At the ML-r²SCAN level, a (20-1)-oriented monoclinic Ra7MgZn16Sb16 surface in C2/m shows a surface formation energy of 0.42 J/m2. At the ML-r²SCAN level, Ge(111) with a NbRh3 overlayer shows an interfacial energy γ of 0.31 J/m2. At the ML-r2SCAN+rVV10 with HSE06 band edges level, the Sn-terminated CaSnO3(010)/Na(110) interface shows an n-type Schottky barrier height of 0.34 eV. At the ML-r2SCAN with HSE06 band edges level, ZnO(0001) with a GdSi2 overlayer (remark: this method failed a lab check; 4f levels left out) shows an n-type Schottky barrier height of -0.70 eV.